ML-r²SCAN gives the (01-1) surface of Al7PmO12 (No. 2) (remark: 4f levels left out) an ionization potential (IP) of 6.9 eV.